Machine-learning estimates:

Formula & Space group & Method & Ideal solar cell efficiency for a 0.5 μm thick absorber with direct absorption only [%] \\
\hline
Cs$_2$K$_2$WO$_5$ & P$\bar{3}$ & ML-r2SCAN shifted to the HSE06 gap & 0 \\